Q: What does ML-r²SCAN+rVV10 with HSE06 band edges give for trigonal MgO$_{2}$H$_{2}$(0001) on cubic BaSnO$_{3}$(100)?
A: The VBO (MgO$_{2}$H$_{2}$ relative to BaSnO$_{3}$) is -1.10 eV.